crystal; space group; functional; color coordinate L*
Pd₂AuFe₄; R-3m; ML-DFT-r2SCAN; 80.0